Machine-learning estimates for known or invented materials:

We ran ML-r²SCAN+rVV10 on P63/mmc Ta2AlC(0001) on Pnma CaZrO3(010) and found that its interface dipole potential step ΔV is 2.29 eV. When Sc3Nb13B6Ru3 (space group Pnma) is calculated with ML-r2SCAN, the visible light transmittance of a 10 nm film is 16.7 %. We ran ML-r²SCAN+rVV10 shifted to the HSE06 gap on RbPdAsS4 (space group I4/mcm) and found that its optical absorption edge at 10 μm⁻¹ (direct transitions only) is 3.44 eV. We ran ML-r2SCAN on W2Ga2PtB5 (space group Imm2) and found that its bulk resistivity × electron mean free path is 20.6 ×10⁻¹⁶ Ω m². When GaAs0.8125P0.1875/GaAs on GaAs(110) is calculated with ML-HSE06 with spin–orbit coupling, the predicted energy gap of GaAs is 1.31 eV. When MnAs2N4H8O4 (space group C2/c) is calculated with ML-r²SCAN+rVV10, the predicted direct gap E_g^dir is 2.48 eV. When C14H14CdBr2N2O4 (space group P-1) is calculated with ML-r²SCAN+rVV10, the conduction-band density-of-states effective mass is 6.7 m0. We ran ML-r²SCAN+U and HSE06 on CdMnTi2O6 (space group R3) and found that its highest thickness coupling coefficient k_t² is 1.14 %.